Machine-learning estimates, not calculations

We ran estimated HSE06 on the K_Zr-Sc_Zr complex in monoclinic ZrO2 and found that its fixed-charge binding energy for K_Zr(-3) + Sc_Zr(-1) → K_Zr–Sc_Zr(-4) is -0.35 eV.

When Fe at a site normally held by Mo as a nearest neighbour of the Co interstitial in bulk 2H-MoS2 is calculated with ML-estimated HSE06, the binding energy at E_F = mid-gap is 0.03 eV.

We ran surrogate HSE06 on a single C atom replacing Si next to the Li_i defect in 3C-SiC and found that its binding energy for all-neutral constituents is 0.37 eV.

We ran ML-predicted HSE06 on As on Hf's site next to Sc on Hf's site in HfO2 (space group Pca21) (remark: shallow levels aren't counted) and found that its 0/-2 thermodynamic level (from VBM) is 3.51 eV.

When the first-neighbour pair formed by Re on the Be sublattice and Ti at a site normally held by Be in wurtzite BeO is calculated with estimated HSE06 (remark: shallow levels aren't counted), the ε(+5/+4) measured down from the conduction band edge is 8.61 eV.

When C on Zn's site next to Mg on Zn's site in zinc-blende ZnSe is calculated with ML-HSE06, the binding energy (positive if they attract) (C_Zn(+2) + Mg_Zn(0) → C_Zn–Mg_Zn(+2)) is 0.23 eV.

We ran surrogate HSE06 on Y replacing a Ga atom beside Sc at a Ga site in wurtzite GaN (space group P63mc) and found that its equilibrium binding energy at mid-gap is 0 eV.

We ran ML-HSE06 on the F_i defect as a nearest neighbour of a single Mo atom replacing Ge in diamond-cubic Ge and found that its binding energy of the complex formed via Mo_Ge(+1) + F_i(-1) → Mo_Ge–F_i(0) is 0.6 eV.